These calculated values have been blurred a little, so none is exact

We ran approximate r²SCAN on diffusion of O-site F via O vacancies in hafnia (Pca2₁) (polar orthorhombic, +1 charge state) (remark: At the highest saddle the closed shell isn't the lowest electronic state; If the spin changes on the way, to 2 unpaired electrons, the barrier in r2SCAN could be as low as 2.42 eV; If the spin changes on the way, to 2 unpaired electrons, the barrier in HSE06 could be as low as 2.57 eV; In r2SCAN, in the smaller cell, this record's own spin lies at only 1.73 eV at the highest saddle of the path with 2 unpaired electrons) and found that its ΔEm ([0 0 1] direction) is 2.56 eV. We ran approximate r²SCAN on Hᵢ migration in germanium (Fd3̄m) (diamond-cubic, -1 charge state) and found that its three-dimensional migration energy is 0.75 eV. When Snᵢ migration in silicon carbide (P6₃mc) (4H, neutral) is calculated with approximate HSE06 (remark: r2SCAN's barrier changed by +0.55 eV from the smaller supercell to the larger, so it may not be converged in the cell's size), the Em in the (0 0 1) plane is 2.38 eV. When Caᵢ migration in titanium dioxide (I4₁/amd) (anatase, +2 charge state) is calculated with approximate HSE06, the three-dimensional migration energy is 0.61 eV.